Rough figures, taken from calculations and perturbed at random

## α-quartz SiO2, V_Si defect paired with the O vacancy at nearest-neighbour distance
approximate HSE06 results
thermodynamic 0/-1 level above the valence band: 3.89 eV